Surrogate-model predictions

| crystal | symmetry | system | method | result |
|---|---|---|---|---|
| SiGe, ordered as zinc blende (the real alloy is random) | - | O atom occupying a Ge site next to an extra, interstitial Ge atom | ML-predicted HSE06 | binding energy (positive if they attract) (Fermi level at the valence band's top) 1.33 eV |
| hexagonal La2O3 | - | Al substituting for La next to Sc in place of one La atom | estimated HSE06 | neutral binding energy 0.2 eV |
| CuAu-type InGaAs2 | - | Al_In-Ca_In pair, an ordered alloy | ML-predicted HSE06 | binding energy (attraction positive) for Al_In(0) + Ca_In(-1) → Al_In–Ca_In(-1) 0 eV |
| diamond-cubic Ge | - | Bi-on-Ge substitution immediately neighbouring a single Co interstitial | estimated HSE06 | fixed-charge binding energy (q = 0) -0.09 eV |
| monoclinic HfO2 | P21/c | single W atom replacing Hf next to the Na_Hf substitutional defect | surrogate HSE06 | binding energy evaluated at mid-gap 1.73 eV |
| bulk hexagonal BN | - | complex of B at a site normally held by N and one In atom in place of a host B atom at nearest-neighbour separation | ML-predicted HSE06 | binding energy at E_F = mid-gap 1.29 eV |
| cubic ZnS | - | one Fe atom in place of a host Zn atom and substitutional Si on the Zn site on neighbouring sites | ML-HSE06 | binding energy evaluated at the valence band's top -0.36 eV |
| bulk 2H-WSe2 | - | Nb replacing a W atom next to Se at a W site | ML-estimated HSE06 | neutral binding energy 0.21 eV |
| 4H-SiC | - | Sn_C substitution beside Ge on the Si site | ML-HSE06 | binding energy of the +2 complex -0.06 eV |
| alpha-GaN | - | nearest-neighbor pair of Sc at a Ga site and a La atom occupying a Ga site | ML-predicted HSE06 | binding energy of the neutral pair 0.03 eV |
| wurtzite ZnO | - | In_Zn substitution next to Sc substituting for Zn | estimated HSE06 | binding energy in the neutral charge state -0.45 eV |
| ZB GaAs | - | Mo_Ga-Mo_Ga pair | surrogate HSE06 | complex binding energy with E_F at the valence band's top -0.57 eV |
| monoclinic ZrO2 | - | Be on Zr's site next to interstitial F | estimated HSE06 | binding energy at E_F = mid-gap 0.07 eV |
| β-Si3N4 | P63/m | Sn substituting for Si paired with the C_N substitutional defect at nearest-neighbour distance | ML-estimated HSE06 | fixed-charge binding energy for C_N(+1) + Sn_Si(0) → C_N–Sn_Si(+1) 0.32 eV |
| silicon | - | Ti atom occupying a Si site beside an As_Si substitution | ML-estimated HSE06 | binding energy (positive if they attract) (Fermi level at the conduction band's bottom) 0.27 eV |
| α-Al2O3 | - | complex of P at a site normally held by Al and Nb on the Al sublattice at nearest-neighbour separation | ML-predicted HSE06 | binding energy for Nb_Al(0) + P_Al(-1) → Nb_Al–P_Al(-1) 1.59 eV |
| tetragonal SrTiO3 | I4/mcm | Cl at a site normally held by O in the first coordination shell of a single Mn atom replacing Sr | estimated HSE06 | reaction energy gain for Cl_O(+1) + Mn_Sr(-2) → Cl_O–Mn_Sr(-1) 0.44 eV |
| tungstenite (WS2) | P63/mmc | I_S-Ti_W complex | ML-estimated HSE06 | binding energy (attraction positive) for I_S(+1) + Ti_W(-2) → I_S–Ti_W(-1) 1.26 eV |
| B3 AlAs | - | P_As-N_i pair | ML-HSE06 | binding energy evaluated at mid-gap 0.4 eV |
| wurtzite BeO | - | Re at a Be site next to a vacant Be site | ML-estimated HSE06 | binding energy (positive if they attract) (Re_Be(-3) + v_Be(-2) → Re_Be–v_Be(-5)) -1.74 eV |
| zircon-type HfSiO4 | - | one Mg atom in place of a host Hf atom next to Ti substituting for Hf | ML-HSE06 | binding energy (attraction positive) for Mg_Hf(-2) + Ti_Hf(0) → Mg_Hf–Ti_Hf(-2) 0.19 eV |
| α-quartz SiO2 | - | one Cu atom in place of a host Si atom as a nearest neighbour of the Hf-on-Si substitution | estimated HSE06 | binding energy for Cu_Si(-3) + Hf_Si(0) → Cu_Si–Hf_Si(-3) 0.4 eV |
| cubic GaP | - | S-on-P substitution in the first coordination shell of the Co interstitial | ML-predicted HSE06 | energy lowering upon pairing, S_P(+1) + Co_i(0) → S_P–Co_i(+1) 0.06 eV |
| CaF2 | Fm-3m | substitutional Si on the Ca sublattice paired with interstitial Be | ML-estimated HSE06 | pair binding energy (Si_Ca(-2) + Be_i(0) → Si_Ca–Be_i(-2)) 2.26 eV |
| bixbyite In2O3 | - | nearest-neighbor pair of a carbon interstitial and a missing oxygen atom | ML-predicted HSE06 | binding energy for all-neutral constituents 1.68 eV |
| diamond | - | nearest-neighbor pair of interstitial iron and a S_C substitution | ML-HSE06 | binding energy for S_C(0) + Fe_i(-1) → S_C–Fe_i(-1) 2.85 eV |
| zircon, ZrSiO4 | - | Mg_Si-Zn_Zr complex | estimated HSE06 | binding energy associated with Mg_Si(0) + Zn_Zr(-2) → Mg_Si–Zn_Zr(-2) 1.04 eV |
| crystalline InGaZnO4, with Ga and Zn ordered in rows | - | Ge at a Zn site next to Ta replacing a Zn atom | ML-HSE06 | pair binding energy at total charge +2 -0.45 eV |